Estimates for ideal, clean interfaces

With surrogate r²SCAN+rVV10, we obtain for an Al(001) coating on Zr-terminated orthorhombic perovskite-structured SrZrO3(101) (remark: this method failed a lab check: a work of adhesion's change between two substrates) a work of interfacial separation per unit area of 1.43 J m⁻².